Approximate values from a learned model for possibly hypothetical materials (not simulated directly).

ML-r2SCAN+rVV10 with HSE06 band edges gives CrO₂(100)/cubic ZrO₂(111) (remark: this method failed a lab check) an n-type Schottky barrier height of 3.3 eV.

ML-DFT-r2SCAN predicts that the (1 1 1̄) facet of CsH₅P₂O₆ [Pm] has an ionization potential of 6.9 eV.

ML-DFT-r2SCAN gives a pair of Pd_Sn and Sn_Pd antisite defects in PdSn₃ [Cmce] (charge: 0) a defect formation energy E_form of a closely spaced antisite pair of 1.6 eV.

ML-DFT-HSE06 gives Zn₂O(CN₂) [C2/c] (remark: without LO-TO splitting) a top zone-centre optical mode of 2153 1/cm.